Properties predicted by machine learning for materials that may not exist (not simulated directly)

[ML-r²SCAN+rVV10 on a learned potential's paths] Pd(IO3)2 in P2_1/c, V_Pd migration, ion charge: 2, path: the easiest: activation barrier for hopping = 2.01 eV
[ML-r²SCAN+rVV10 on a learned potential's paths] Na3Ac2BiS6 in C2/m, V_Ac migration, ion charge: 2, path: the easiest: activation barrier for hopping = 1.80 eV
[ML-r²SCAN on a learned potential's paths] BeSiO3 in C2/c, V_Be migration, ion charge: 2, path: the easiest: activation barrier for hopping = 1.52 eV
[ML-HSE06 on a learned potential's paths] Sn5V3O12F in P6_3/m, Vac_F migration, ion charge: -1, path: the easiest: activation barrier for hopping = 1.06 eV
[ML-r²SCAN on a learned potential's paths] SiC2 in Pbam, C migration by the interstitial mechanism, path: the easiest: activation barrier for hopping = 0.74 eV
[ML-HSE06 on a learned potential's paths] Mg5ZnAs14 in P2, interstitial magnesium (Mg_i) diffusion, ion charge: 2, path: the easiest: activation barrier for hopping = 0.65 eV
[ML-r²SCAN+rVV10 on a learned potential's paths] Cs3Na2Cl5 in Immm, Na migration by the vacancy mechanism, charge: 1, path: the easiest: activation barrier for hopping = 0.55 eV
[ML-HSE06 on a learned potential's paths] Hg4TeSe3 in C2/c, Hg migration by the vacancy mechanism, charge: 2, path: the easiest: activation barrier for hopping = 0.60 eV
[ML-HSE06 on a learned potential's paths] IrSi in P213, Ir migration by the vacancy mechanism, path: the easiest: activation barrier for hopping = 3.11 eV
[ML-HSE06 on a learned potential's paths] Ca2W3O8 in P6_3mc, V_Ca migration, ion charge: 2, path: the easiest: activation barrier for hopping = 0.98 eV
[ML-r²SCAN on a learned potential's paths] CuZrTiS4 in Imma, interstitial copper (Cu_i) diffusion, path: the easiest: activation barrier for hopping = 0.16 eV
[ML-r²SCAN on a learned potential's paths] Sc in P6/mmm, V_Sc migration, path: the easiest: activation barrier for hopping = 0.56 eV